Machine-learning estimates (not calculations):

At the ML-HSE06 with spin–orbit coupling level, the GaSb0.0625As0.9375/Al0.125Ga0.875As0.875Sb0.125 interface (substrate: GaAs(001)) (remark: this method failed a lab check) shows an electron barrier from the first layer into the second of 0.12 eV. At the ML-HSE06 with spin–orbit coupling level, the Ga0.9375In0.0625As/Al0.6875In0.3125As interface (substrate: GaAs(001)) (remark: this method failed a lab check) shows an electron barrier from the first layer into the second of 0.29 eV.